Output of a DFT surrogate for possibly hypothetical materials.

We ran ML-r²SCAN+rVV10 on Bi₅Pd₄Pt₂ (Fd3̄m) and found that its ΔEf is -0.23 eV per atom.
When AlRuTa₂O₈ (Cmm2) is calculated with ML-hybrid DFT (HSE06), the ΔEf is -2.56 eV per atom.